Properties predicted by machine learning for known or invented materials (not first-principles results):

Formula & Space group & Functional & Estimated band gap Eg [eV] \\
\hline
Y8Sc18SnN27 & No. 164 & ML-r²SCAN & 0.00 \\